Estimates from a network trained on simulations for known or invented materials (not first-principles results):

We ran ML-hybrid DFT (HSE06) on Ag8GeS6 [Pna21] and found that its estimated band gap with spin-orbit coupling is 1.48 eV.

When La2Ir3CuCa4 [P-4m2] is calculated with ML-DFT (r2SCAN), the estimated band gap with spin-orbit coupling is 0.00 eV.

We ran ML-DFT (r2SCAN) on Ba3Ce6Ga4As6Se30 [P-1, no. 2] and found that its estimated band gap with spin-orbit coupling is 0.64 eV.

We ran ML-DFT (r2SCAN) on Ca8Ga3Ag5Sn3Pd5 [Cm, no. 8] and found that its estimated band gap with spin-orbit coupling is 0.00 eV.

We ran ML-r²SCANh on AgMg2GaS4 [Pmn21, no. 31] and found that its estimated band gap with spin-orbit coupling is 3.46 eV.

When Ti5NiSb3 [P63/mcm, no. 193] is calculated with ML-DFT (r2SCAN), the estimated band gap with spin-orbit coupling is 0.00 eV.

We ran ML-r²SCAN+rVV10 on Cu3CsTe4 [P-4m2] and found that its estimated band gap with spin-orbit coupling is 0.00 eV.

When VCu9Si2W [Ima2, no. 46] is calculated with ML-DFT (r2SCAN), the estimated band gap with spin-orbit coupling is 0.00 eV.

We ran ML-hybrid DFT (HSE06) on Zr2GaAgSe7 [P-1, no. 2] and found that its estimated band gap with spin-orbit coupling is 0.81 eV.

We ran ML-hybrid DFT (HSE06) on Cd2B2O5 [P-1] and found that its estimated band gap with spin-orbit coupling is 4.32 eV.

We ran ML-DFT (r2SCAN) on Si8Bi4Pd3Pt3Rh2 [P-4m2, no. 115] and found that its estimated band gap with spin-orbit coupling is 0.00 eV.

When Li2MoO4 [C2/c, no. 15] is calculated with ML-hybrid DFT (HSE06), the estimated band gap with spin-orbit coupling is 4.78 eV.